Every entry in this file is a machine-learned estimate of what the listed functional would return, not a calculated or measured result. Some random noise has been added.

ML-r2SCAN | Se occupying one Si site sitting between the Nb3Ge (A15) film and the Si(001) surface (remark: an idealized interface) | bulk-to-interface segregation energy | -1.5 eV
Estimated interfacial dopant segregation energy for the Ta5Si3/Ge(001) heterointerface hosting substitutional Mg on the Ge site (remark: an idealized interface) (ML-r2SCAN): about -2.4 eV.
If ML-r2SCAN is used for CuAl2 on Si(001) with an extra Cl atom between lattice sites at the interface (remark: an idealized interface), the resulting interfacial dopant segregation energy is -4.0 eV.
For one Co atom in an interstitial position at the interface that Ge(111) forms with Os (hcp) (remark: an idealized interface), the segregation energy expected from ML-r2SCAN is -1.9 eV.
